The ML-estimated band gap of In5P3S2Te lies near 1.07 eV.